Estimates for ideal, clean interfaces

At the surrogate r²SCAN+rVV10 level, Cmcm YGe3(001) on Pm-3n W(111) shows an ideal work of separation (W$_{sep}$) of 4.09 J/m².
According to surrogate r²SCAN+rVV10, CdSnAs$_2$(101) [I-42d] with a Ta$_3$B$_2$(100) [P4/mbm] overlayer (remark: this method failed a lab check: work of separation) has an ideal work of separation (W$_{sep}$) of 2.59 J/m².
At the surrogate r²SCAN+rVV10 level, Er$_2$O$_2$Se(0001) [P-3m1] with a W(110) [Im-3m] overlayer (remark: this method failed a lab check: work of separation) shows an ideal work of separation (W$_{sep}$) of 1.87 J/m².
According to surrogate r²SCAN+rVV10, PtO$_2$(010) [Pnnm] with a TeO$_2$(101) [P4$_1$2$_1$2] overlayer has an ideal work of separation (W$_{sep}$) of 0.5 J/m².
According to surrogate r²SCAN+rVV10, Mg(10-10) [P6$_3$/mmc] with a Hf$_2$Ge(112) [I4/mcm] overlayer has an ideal work of separation (W$_{sep}$) of 2.36 J/m².
At the surrogate r²SCAN+rVV10 level, RuAl(111) [Pm-3m] with a WN(10-10) [P-6m2] overlayer shows an ideal work of separation (W$_{sep}$) of 3.29 J/m².
At the surrogate r²SCAN+rVV10 level, P6_222 NbGe2 (0001)/R-3 BaSnF6 (11-20) (remark: this method failed a lab check: work of separation) shows an ideal work of separation (W$_{sep}$) of 0.85 J/m².
According to surrogate r²SCAN+rVV10, CaGeN$_2$(001) [I-42d] with a Cu$_2$ZnSnS$_4$(100) [I-4] overlayer has an ideal work of separation (W$_{sep}$) of 1.51 J/m².
According to surrogate r²SCAN+rVV10, I4/mmm Mn2Au(110) on P-6m2 NbN(10-11) has an ideal work of separation (W$_{sep}$) of 3.03 J/m².
At the surrogate r²SCAN+rVV10 level, P(010) [Cmce] with a TaB(001) [Cmcm] overlayer (remark: this method failed a lab check: work of separation) shows an ideal work of separation (W$_{sep}$) of 2.74 J/m².
At the surrogate r²SCAN+rVV10 level, FeCo(110) [Pm-3m] with a NbN(100) [Fm-3m] overlayer shows an ideal work of separation (W$_{sep}$) of 2.83 J/m².
At the surrogate r²SCAN+rVV10 level, CdBr$_2$(0001) [P6$_3$mc] with a MgCu$_2$(100) [Fd-3m] overlayer (remark: this method failed a lab check: work of separation) shows an ideal work of separation (W$_{sep}$) of 0.34 J/m².